Estimated by a model fitted to DFT

{"formula": "germanium", "sg": "No. 227", "case": "diffusion of Ge-site Sn via Ge vacancies, diamond-cubic, q=+1", "xc": "estimated DFT (r2SCAN)", "migration barrier [eV]": 1.18}
{"formula": "titanium dioxide", "sg": "No. 136", "case": "Br_i diffusion, rutile, q=+3", "xc": "ML-estimated DFT (r2SCAN)", "migration barrier [eV]": 1.25}
{"formula": "Al2O3", "sg": "C2/m", "case": "Ta migration by the vacancy mechanism, θ-phase, on Al's site, paired with a vacancy of Al, charge -1", "xc": "ML-DFT (r2SCAN)", "migration barrier [eV]": 2.76}
{"formula": "boron nitride", "sg": "No. 216", "case": "Pd_i diffusion, zinc-blende, q=0", "xc": "ML-estimated hybrid DFT (HSE06)", "migration barrier [eV]": 1.08}
{"formula": "zincblende gallium arsenide", "case": "Sn_Ga-Ti_Ga associate", "xc": "ML-predicted hybrid DFT (HSE06)", "pair binding energy (positive if bound) for (Sn_Ga–Ti_Ga)⁺¹ from Sn_Ga⁺¹ + Ti_Ga⁰ [eV]": 0.01}
{"formula": "La2O3", "sg": "P-3m1", "case": "I migration by the interstitial mechanism, hexagonal, charge +1", "xc": "ML-estimated DFT (r2SCAN)", "migration barrier [eV]": 1.01}
{"formula": "ZrO2", "sg": "P42/nmc", "case": "Mg migration by the vacancy mechanism, tetragonal, on Zr's site, paired with a vacancy of Zr, charge -6", "xc": "ML-estimated hybrid DFT (HSE06)", "migration barrier [eV]": 2.65}
{"formula": "IGZO", "sg": "No. 10", "case": "B_In-Sc_Ga associate, compositionally ordered alloy", "xc": "ML-hybrid DFT (HSE06)", "remark": "shallow levels aren't counted", "(+2/+1) thermodynamic transition level above the valence band edge [eV]": 0}
{"formula": "B3 aluminum arsenide", "case": "Si_Al-Co_i associate", "xc": "ML-hybrid DFT (HSE06)", "pair binding energy (positive if bound) for (Si_Al–Co_i)⁺² from Si_Al⁺¹ + Co_i⁺¹ [eV]": -0.42}
{"formula": "yttrium fluoride", "sg": "No. 62", "case": "Cu_i diffusion, orthorhombic, q=+2", "xc": "ML-DFT (r2SCAN)", "migration barrier [eV]": 1.41}
{"formula": "c-silicon", "case": "Fe_i-Ni_i associate", "xc": "surrogate hybrid DFT (HSE06)", "pair binding energy (positive if bound) for neutral pair from neutral constituents [eV]": 0.18}
{"formula": "ordered Hf0.5Zr0.5O2", "sg": "No. 7", "case": "P_Zr-Y_Zr associate, compositionally ordered alloy", "xc": "ML-predicted hybrid DFT (HSE06)", "remark": "shallow levels aren't counted", "(-2/-4) thermodynamic transition level above the valence band edge [eV]": 5.07}
{"formula": "Si2N2O", "sg": "Cmc21", "case": "Hf on Si's site next to interstitial H", "xc": "ML-hybrid DFT (HSE06)", "pair binding energy (positive if bound) for (Hf_Si–H_i)⁻³ from Hf_Si⁻² + H_i⁻¹ [eV]": -0.4}
{"formula": "monoclinic HfO2", "sg": "P21/c", "case": "F on O's site next to Fe on Hf's site", "xc": "estimated hybrid DFT (HSE06)", "remark": "shallow levels aren't counted", "acceptor ionization energy (0/-1) [eV]": 2.98}
{"formula": "indium phosphide", "sg": "No. 216", "case": "diffusion of In-site Ni via In vacancies, zinc-blende, q=-2", "xc": "ML-estimated hybrid DFT (HSE06)", "migration barrier [eV]": 1.99}
{"formula": "ZrSiO4", "sg": "I41/amd", "case": "F on O's site next to Nb on Si's site", "xc": "ML-hybrid DFT (HSE06)", "remark": "shallow levels aren't counted", "(+2/+1) thermodynamic transition level below the conduction band edge [eV]": 2.39}
{"formula": "ZnTe", "sg": "F-43m", "case": "Cd on Zn's site next to interstitial H", "xc": "estimated hybrid DFT (HSE06)", "pair binding energy (positive if bound) for (Cd_Zn–H_i)⁺¹ from Cd_Zn⁰ + H_i⁺¹ [eV]": 0.2}
{"formula": "cubic Sc2O3", "sg": "Ia-3", "case": "La on Sc's site next to Zr on Sc's site", "xc": "ML-estimated hybrid DFT (HSE06)", "remark": "shallow levels aren't counted", "(+2/+1) thermodynamic transition level above the valence band edge [eV]": 0.23}
{"formula": "wurtzite aluminum nitride", "case": "Hf_Al-Cl_i associate", "xc": "ML-hybrid DFT (HSE06)", "remark": "shallow levels aren't counted", "acceptor ionization energy (0/-1) [eV]": 5.21}
{"formula": "calcium fluoride", "sg": "No. 225", "case": "Pd_i diffusion, fluorite-type, q=0", "xc": "surrogate DFT (r2SCAN)", "migration barrier [eV]": 0.8}
{"formula": "cubic indium oxide", "case": "Al_In-La_In associate", "xc": "ML-estimated hybrid DFT (HSE06)", "pair binding energy (positive if bound) for E_F at midgap [eV]": 0.16}
{"formula": "beta-silicon nitride", "sg": "No. 176", "case": "P_Si-Cr_i associate", "xc": "estimated hybrid DFT (HSE06)", "pair binding energy (positive if bound) for neutral pair from neutral constituents [eV]": 2.85}
{"formula": "zircon-type hafnium silicate", "case": "K_Hf-Sn_Hf associate", "xc": "ML-hybrid DFT (HSE06)", "pair binding energy (positive if bound) for (K_Hf–Sn_Hf)⁻³ from K_Hf⁻³ + Sn_Hf⁰ [eV]": 0.24}
{"formula": "wurtzite GaN", "sg": "P63mc", "case": "C on Ga's site next to Cl on N's site", "xc": "ML-estimated hybrid DFT (HSE06)", "pair binding energy (positive if bound) for (C_Ga–Cl_N)⁰ from C_Ga⁺¹ + Cl_N⁰ + e⁻ [eV]": 2.25}
{"formula": "ceria (CeO2)", "sg": "No. 225", "case": "B_Ce-Cl_i associate", "xc": "ML-predicted hybrid DFT (HSE06)", "remark": "shallow levels aren't counted", "(+2/+1) thermodynamic transition level above the valence band edge [eV]": 0.92}
{"formula": "CuAu-I ordered In0.5Ga0.5As", "sg": "No. 115", "case": "complex of substitutional S on the As site and a vanadium interstitial defect, compositionally ordered alloy", "xc": "ML-predicted hybrid DFT (HSE06)", "remark": "shallow levels aren't counted", "(+2/0) thermodynamic transition level below the conduction band edge [eV]": 0.16}
{"formula": "beryllium oxide", "sg": "No. 186", "case": "Zr_i diffusion, wurtzite, q=0", "xc": "ML-DFT (r2SCAN)", "migration barrier [eV]": 1.46}
{"formula": "monoclinic gallium oxide", "case": "Cd_Ga-Cd_Ga associate", "xc": "ML-hybrid DFT (HSE06)", "pair binding energy (positive if bound) for (Cd_Ga–Cd_Ga)⁻¹ from Cd_Ga⁻¹ + Cd_Ga⁰ [eV]": 0.21}
{"formula": "alpha-quartz silica", "sg": "No. 154", "case": "Al_Si-Ba_Si associate", "xc": "ML-hybrid DFT (HSE06)", "remark": "shallow levels aren't counted", "(+2/+1) thermodynamic transition level below the conduction band edge [eV]": 7.56}
{"formula": "α-SnO", "sg": "P4/nmm", "case": "interstitial F next to interstitial Na", "xc": "surrogate hybrid DFT (HSE06)", "pair binding energy (positive if bound) for neutral pair from neutral constituents [eV]": 0.99}
{"formula": "2H-molybdenum disulfide", "case": "P_S-Fe_i associate", "xc": "ML-predicted hybrid DFT (HSE06)", "pair binding energy (positive if bound) for (P_S–Fe_i)⁰ from P_S⁻¹ + Fe_i⁺¹ [eV]": 0.67}
{"formula": "alpha-quartz germanium dioxide", "sg": "No. 152", "case": "C_Ge-Y_Ge associate", "xc": "ML-estimated hybrid DFT (HSE06)", "pair binding energy (positive if bound) for (C_Ge–Y_Ge)⁰ from C_Ge⁰ + Y_Ge⁰ [eV]": 1.4}